Note: every value here is a machine-learned estimate of the named method's result; none was calculated or measured. Some random noise has been added.

Density functional theory with ML-predicted HSE06 puts the pair binding strength (energy by which the neutral pair lies below its separate neutral constituents) for a defect pair in zinc-blende ZnTe with the Mn interstitial next to a single Bi atom replacing Zn at 1.01 eV.
For the defect-pair binding energy for fluorite CaF2 with the Bi-on-F substitution sitting right next to the P_Ca substitutional defect (remark: all defects neutral), the ML-predicted HSE06 value is about 6.6 eV.
The value we adopt for the ML-predicted HSE06 pair binding strength (energy by which the neutral pair lies below its separate neutral constituents) of the nearest-neighbour configuration of one F atom in place of a host Ge atom and a vacancy left by a missing Ge atom in SiGe (F-43m) is about 2.0 eV.
Note that the ML-predicted r2SCAN work of separation (relaxed, with the impurity staying on whichever surface gives the lower energy) for a layer of Mo(110) on a substrate of ZrO2(210) (polar orthorhombic hafnia structure) with 6.0 atoms of C per square nanometre sandwiched between them (remark: not checked against measurements) is about 0.9 J/m².
Within ML-predicted r2SCAN, the segregation energy per dopant atom for In at a site normally held by Ge located at the Ge(111)/Pt (fcc) boundary (remark: an idealized interface) comes to about -1.5 eV.
Evaluating the interfacial work of separation (both surfaces relaxed, impurity retained by the one that binds it more strongly) for Cu(001) deposited over 2.3e14 atoms/cm² of Si on VSi-ended A15-type V3Si(001) (remark: this method has passed no lab check, and failed one on pairs that react) with ML-predicted r2SCAN+rVV10 gives 3.2 J/m2.
ML-predicted HSE06 pairing energy (isolated neutral defects minus neutral pair, positive if bound) for Se substituting for C directly beside Y at a site normally held by Si in 4H-SiC: 2.6 eV.
Our ML-predicted HSE06 estimate of the binding energy (neutral pair relative to its separate neutral parts, positive if bound) for the first-neighbour pair formed by substitutional Nb on the Ge site and Nb at a site normally held by Ge in SiGe is about 0.80 eV.
ML-predicted r2SCAN segregation energy (best interface site versus semiconductor bulk, negative values favour pile-up) for Te at a site normally held by Si sitting between the Ti2Pd3 (relaxed from COD 1522188) film and the SiGe(110) surface (remark: an idealized interface): -1.8 eV.
As for the NiAl(110)/NiSi(111) (MnP structure) boundary decorated with N impurities at 7.9e14 cm⁻² (remark: this method has passed no lab check, and failed one on pairs that react), the work of adhesion (energy per area to part the interface into relaxed surfaces, leaving the impurity where the energy is lower) with ML-predicted r2SCAN+rVV10 comes out at 2.5 J/m².
Within ML-predicted r2SCAN, the impurity-modified work of separation for Mo(110) in contact with zircon-type ScPO4(100) across an interface containing a sheet density of 2.6e14 Zr atoms per cm² (remark: not checked against measurements) comes to 0.7 J/m².
Applied to P on a host lattice site immediately neighbouring a single Sn atom replacing Ge in germanium, ML-predicted HSE06 gives the pairing energy (isolated neutral defects minus neutral pair, positive if bound) as 0.5 eV.
This section concerns the nearest-neighbour configuration of Bi on the O sublattice and the Au interstitial in quartz-type GeO2, whose defect binding energy (pair and separate parts all uncharged, positive means bound) in ML-predicted HSE06 is 0.4 eV.
The ML-predicted HSE06 functional places the pair binding energy for the 1NN complex of an extra W atom on the monolayer with Bi on the W sublattice in monolayer WSe2 (remark: all defects neutral) at 4.9 eV.
The value we adopt for the ML-predicted HSE06 overall binding energy of the vacancy-centred B4V cluster in Ge (remark: all defects neutral) is 0.3 eV.
Here the attachment energy (one extra neutral interstitial joining a neutral cluster, positive if bound) for the Mn_i defect bound to a monovacancy with one As substituted in its first shell in Ge is given by ML-predicted HSE06 as about 3.65 eV.
Going by ML-predicted HSE06, the binding energy for the nearest-neighbour configuration of a vacancy on the Si sublattice and Mn on the Si sublattice in Si (remark: all defects neutral) should be about 2.3 eV.
